Estimates, from a fitted model

Short answer: ML-estimated incompressibility of Mg2CuNi9 is 135 GPa.

Short answer: ML-estimated incompressibility of HfSeO5 is 98 GPa.